Estimated by a model fitted to DFT

According to ML-estimated HSE06, a pair made of Y substituting for Hf and the vanadium interstitial in monoclinic hafnium(IV) oxide (remark: shallow levels aren't counted) has a (+2/+1) level relative to the valence band maximum of 2.66 eV.

At the ML-estimated r2SCAN level, mobile interstitial Sn with charge -2 in SiC (space group P63mc) (4H) shows a kinetic barrier to long-range diffusion of 1.98 eV.